Estimates, from a fitted model

Columns: ML-estimated thermal conductivity λ [W m⁻¹ K⁻¹]; ML-estimated Debye temperature θ_D [K]; ML-estimated mean atomic volume [Å³ per atom]; ML-estimated enthalpy of formation from the elements [eV/atom]; ML-estimated Young's modulus [GPa]
Ca9 In5 O15 Si3 Yb3 | 1.57, 363, 15.95, -2.65, 120
Co3 K1 Mo1 | 11.5, 272, 16.85, 0.12, 90
Bi2 Ni5 Sb2 Se4 | 15.0, 223, 18.91, -0.31, 90
As5 Ho2 Li3 Mg3 | 3.52, 342, 20.8, -1.04, 100
Ce0.8Pr0.2NbO4 | 2.20, 399, 13.52, -3.42, 140
MnPdP | 6.2, 273, 14.46, -0.55, 130
ZrCr6Hg3Se14 | 1.39, 207, 22.3, -0.70, 68
Cu2 Mg1 S2 | 1.39, 341, 15.92, -0.82, 100
HfGeS4 | 2.11, 260, 21.8, -1.09, 61
Sc1.15Yb0.85Si2O7 | 5.1, 571, 11.97, -3.52, 200
Ba1 O1 Si1 | 1.92, 298, 22.6, -1.96, 79
Ba2 Eu1 O6 Ta1 | 3.05, 359, 15.36, -3.44, 170
cubic Zn0.91Ni0.09O [Fm-3m] | 7.5, 441, 11.12, -1.73, 140
Au0.7B0.3 | 24.2, 179, 14.18, 0.18, 90
Mn3 Sn2 Te6 | 1.17, 151, 28.6, -0.39, 39
Fe1 I3 | 1.11, 120, 35.6, -0.30, 20
Bi2 Ge1 S4 | 0.80, 205, 24.2, -0.36, 52
O2 Rb1 Tl1 | 2.34, 256, 16.73, -1.17, 80
Fe2SeBr10 | 0.89, 122, 32.9, -0.47, 15
La3 Lu2 Na2 O16 Ta3 | 1.40, 383, 13.43, -3.40, 160
Ti0.92Zr0.08N0.95 | 48.6, 812, 9.85, -1.79, 450
cubic Cl1 Nb1 [Fm-3m] | 16.4, 239, 20.4, -0.84, 71
Hf3Ni3As4 | 3.33, 336, 15.62, -0.85, 190
Ga1 Mg3 Sb3 | 2.25, 237, 28.0, -0.36, 52
tetragonal Li1 O1 Se1 Sm1 [P4/nmm] | 3.21, 313, 17.83, -2.64, 90
Al2 N2 Ni3 Ti2 | 7.6, 521, 11.40, -0.94, 250
NiSe1.71Te0.29 | 6.9, 266, 18.55, -0.31, 90
Ba2 Cl8 Mn1 | 0.82, 190, 26.1, -2.07, 28
C2 Ca1 O6 Zn1 | 3.11, 513, 10.60, -2.10, 110
Nd3Al5O12 | 8.3, 631, 11.36, -3.62, 250
Sr0.25Ba0.75F2 | 3.14, 299, 18.77, -4.19, 70
K2CoSeI8 | 0.479, 110, 38.6, -0.62, 14